Machine-learning estimates, not calculations

Crystal; Space group; System; Theory; Result
Si2N2O; Cmc21; substitutional I on the N site adjacent to an extra Na atom between lattice sites; estimated HSE06; complex binding energy, I_N(+2) + Na_i(+1) → I_N–Na_i(+3) -1.04 eV
hexagonal La2O3; P-3m1; Ba_La substitutional defect as a nearest neighbour of one Sn atom in place of a host La atom; estimated HSE06; binding energy with pair and constituents neutral 3.97 eV
anatase TiO2; I41/amd; I atom occupying an O site next to Y on the Ti site; ML-predicted HSE06; binding energy (positive if they attract) (Fermi level at mid-gap) 0.15 eV
monoclinic ZrO2; -; In at a site normally held by Zr as a nearest neighbour of Fe substituting for Zr; ML-predicted HSE06; stabilization energy of the pair in Fe_Zr(-1) + In_Zr(-1) → Fe_Zr–In_Zr(-2) -0.12 eV
alpha-quartz SiO2; -; nearest-neighbor pair of interstitial K and Sn substituting for Si; surrogate HSE06; energy released by the reaction Sn_Si(0) + K_i(-1) → Sn_Si–K_i(-1) 3.42 eV
polar orthorhombic HfO2; -; single Li interstitial directly beside the Si_Hf substitutional defect; estimated HSE06; binding energy with pair and constituents neutral 1.55 eV
4H-SiC; -; Bi replacing a Si atom paired with a Te atom occupying a C site; ML-HSE06; Fermi-level-dependent binding energy at mid-gap -0.56 eV
cubic diamond (C); -; interstitial Fe immediately neighbouring an interstitial F atom; ML-HSE06; binding energy for F_i(-1) + Fe_i(0) → F_i–Fe_i(-1) 0.76 eV
wurtzite GaN; P63mc; Nb on Ga's site next to O on N's site; ML-HSE06; complex binding energy, Nb_Ga(+2) + O_N(+1) → Nb_Ga–O_N(+3) -1.28 eV
β-Si3N4; P63/m; Ba on Si's site next to Cd on Si's site; ML-predicted HSE06; complex binding energy for total charge -3 -0.25 eV
monoclinic Ga2O3; -; Cd on Ga's site next to interstitial Ga; ML-HSE06; complex binding energy, Cd_Ga(-1) + Ga_i(+3) → Cd_Ga–Ga_i(+2) 1.81 eV
germanium; -; complex of an interstitial K atom and Au on the Ge sublattice at nearest-neighbour separation; surrogate HSE06; equilibrium binding energy at the conduction band's bottom 0.8 eV
InGaZnO4; P2/m; first-neighbour pair formed by the Ge_Zn substitutional defect and W substituting for In, an ordered alloy; surrogate HSE06; binding energy associated with Ge_Zn(+2) + W_In(+3) → Ge_Zn–W_In(+5) -1.59 eV
Si-I; -; nearest-neighbour pair of the Ba_Si substitutional defect and As on the Si sublattice; surrogate HSE06; binding energy (positive if they attract) (As_Si(+1) + Ba_Si(0) → As_Si–Ba_Si(+1)) 0.97 eV
wurtzite ZnO; P63mc; 1NN complex of one Mo atom in place of a host Zn atom with a single Cu interstitial; ML-predicted HSE06; Fermi-level-dependent binding energy at mid-gap -0.91 eV
cuprite Cu2O; -; complex of a B_Cu substitution and beryllium on the copper site; surrogate HSE06; association energy for B_Cu(0) + Be_Cu(+1) → B_Cu–Be_Cu(+1) 0.37 eV